Rough figures, taken from calculations and perturbed at random

InP [F-43m], Al migration by the interstitial mechanism, zinc-blende, charge +3 / approximate hybrid DFT (HSE06) / migration barrier in all three dimensions 2.26 eV
anatase TiO₂, vacancy-assisted diffusion of substitutional La on Ti sites, charge state -5 / approximate DFT (r2SCAN) / migration energy along [1 0 0] 2.06 eV
rhombohedral LiTaO₃, F diffusing interstitially, charge state -1 / approximate DFT (r2SCAN) / migration barrier in all three dimensions 0.17 eV
fcc Al, vacancy-assisted diffusion of substitutional vanadium on Al sites / approximate DFT (r2SCAN) / migration barrier in all three dimensions 1.31 eV
Al2O3 [R-3c], Sc migration by the vacancy mechanism, corundum, on Al's site, paired with a vacancy of Al, charge -3 / approximate hybrid DFT (HSE06) / migration barrier in all three dimensions 2.51 eV
ordered zinc-blende Si₀.₅Ge₀.₅, Ta diffusing interstitially, charge state +1, unpaired electrons: 2 / approximate hybrid DFT (HSE06) / migration barrier in all three dimensions 2.24 eV
wurtzite BeO, vacancy-assisted diffusion of substitutional Li on Be sites, charge state -3 / approximate hybrid DFT (HSE06) (remark: The guest and the vacancy have formal charges of one sign, so they may repel, and be kept together only by the definition) / ΔE_m for migration in the (0 0 1) plane 1.65 eV
tetragonal SrTiO₃, H diffusing interstitially, charge state +1 / approximate DFT (r2SCAN) / migration barrier in all three dimensions 0.32 eV
zinc-blende AlAs, N diffusing interstitially, charge state -1 / approximate hybrid DFT (HSE06) / migration barrier in all three dimensions 1.87 eV
hexagonal La₂O₃, Ar diffusing interstitially, charge state 0 / approximate DFT (r2SCAN) / ΔE_m for migration in the (0 0 1) plane 0.78 eV
CdTe [F-43m], Ta migration by the interstitial mechanism, zinc-blende, charge +2, unpaired electrons: 3 / approximate DFT (r2SCAN) (remark: The search reached its limit of time before it had tried every likely hop, so a lower path is likelier than usual; If the spin changes on the way, to 1 unpaired electrons, the barrier in r2SCAN could be as low as 0.87 eV) / migration barrier in all three dimensions 0.94 eV
fluorite-type CaF₂, vanadium diffusing interstitially, charge state +2, unpaired electrons: 3 / approximate hybrid DFT (HSE06) (remark: r2SCAN's barrier changed by -0.35 eV from the smaller supercell to the larger, so it may not be converged in the cell's size) / migration barrier in all three dimensions 2.5 eV